## PtOF₂ [Pca2₁, No. 29], Mn substitutional on Pt (Mn(Pt))
ML-r2SCAN+rVV10 with HSE06 band edges results
remark: further charges may be stable
(0/-) charge transition level above the VBM: 2.1 eV

## Ba₃La₂O₆ [P3̄m1, No. 164], interstitial O (Oᵢ)
ML-r2SCAN with HSE06 band edges results
remark: further charges may be stable
(0/-) charge transition level above the VBM: 1.7 eV

## CuFeSe2 [I-42d], N on Se's site
ML-HSE06 results
remark: further charges may be stable
(0/-) charge transition level above the VBM: 0.1 eV

## AlSb, N substitutional on Sb (N(Sb))
ML-DD-RSH-CAM results
remark: further charges may be stable
(0/-) charge transition level above the VBM: 1.3 eV

## Sr₃Ca₂Ge₅O₁₅ [Pnma, No. 62], Sr-on-Ge antisite (Sr(Ge))
ML-HSE06 results
remark: further charges may be stable
(0/-) charge transition level above the VBM: 1.3 eV

## Sc₂Se₃ [Fddd, No. 70], Zn substitutional on Sc (Zn(Sc))
ML-r2SCAN with HSE06 band edges results
remark: further charges may be stable
(0/-) charge transition level above the VBM: 0.0 eV

## In₃GeC₂N₆F₃ [P2₁, No. 4], missing C atom (v(C))
ML-DD-RSH-CAM results
remark: further charges may be stable
(0/-) charge transition level above the VBM: 3.0 eV

## BiCdVO₅ [P2₁/c, No. 14], H interstitial (Hᵢ)
ML-r2SCAN with HSE06 band edges results
remark: further charges may be stable
(0/-) charge transition level above the VBM: 3.9 eV

## Al₃In₂Te₉As₁₁ [P2₁/c, No. 14], Si substitutional on As (Si(As))
ML-HSE06 results
remark: further charges may be stable
(0/-) charge transition level above the VBM: 0.2 eV

## Nb₂FeRuAs₂ [Pm, No. 6], missing Fe atom (v(Fe))
ML-r2SCAN+rVV10 with HSE06 band edges results
remark: further charges may be stable
(0/-) charge transition level above the VBM: 1.1 eV

## CaZnTeS [R3m, No. 160], missing S atom (v(S))
ML-HSE06 results
remark: further charges may be stable
(0/-) charge transition level above the VBM: 2.3 eV

## Ba3Cr2S6 [R-3c], Ba vacancy
ML-r2SCAN+rVV10 with HSE06 band edges results
remark: further charges may be stable
(0/-) charge transition level above the VBM: 0.4 eV

## SrBO₂Br [Cmcm, No. 63], Be substitutional on B (Be(B))
ML-r2SCAN with HSE06 band edges results
remark: further charges may be stable
(0/-) charge transition level above the VBM: 1.5 eV

## Sr3N2 [Ia-3], Si on N's site
ML-HSE06 results
remark: further charges may be stable
(0/-) charge transition level above the VBM: 1.4 eV

## Ca₂GeSe₄ [Pnma, No. 62], Se-on-Ge antisite (Se(Ge))
ML-r2SCAN with HSE06 band edges results
remark: further charges may be stable
(0/-) charge transition level above the VBM: 1.9 eV

## Ag₂SnTeSe₂ [Cmc2₁, No. 36], Ti substitutional on Sn (Ti(Sn))
ML-HSE06 results
remark: further charges may be stable
(0/-) charge transition level above the VBM: 0.7 eV

## Ag₃NbSe₂S₂ [Cmm2, No. 35], missing S atom (v(S))
ML-r2SCAN+rVV10 with HSE06 band edges results
remark: further charges may be stable
(0/-) charge transition level above the VBM: 2.1 eV

## PrInO3 [Pnma], N on O's site
ML-HSE06 results
remark: further charges may be stable; 4f levels left out
(0/-) charge transition level above the VBM: 1.9 eV

## Sr₃In₂P₄ [Pnnm, No. 58], O substitutional on P (O(P))
ML-HSE06 results
remark: further charges may be stable
(0/-) charge transition level above the VBM: 1.1 eV

## Cu₂CdSnTe₃S [Cm, No. 8], P substitutional on S (P(S))
ML-r2SCAN+rVV10 with HSE06 band edges results
remark: further charges may be stable
(0/-) charge transition level above the VBM: 0.0 eV

## SnS₂ [P3̄m1, No. 164], missing S atom (v(S))
ML-DD-RSH-CAM results
remark: further charges may be stable
(0/-) charge transition level above the VBM: 2.4 eV

## V2O5 [Pmmn], As on V's site
ML-HSE06 results
remark: further charges may be stable
(0/-) charge transition level above the VBM: 3.0 eV

## Y₃Cu₃Sb₄Pd₃S₁₅ [P1, No. 1], C substitutional on S (C(S))
ML-r2SCAN with HSE06 band edges results
remark: further charges may be stable
(0/-) charge transition level above the VBM: 0.6 eV

## As4Se3S3 [Cm], La on Se's site
ML-r2SCAN+rVV10 with HSE06 band edges results
remark: further charges may be stable
(0/-) charge transition level above the VBM: 0.6 eV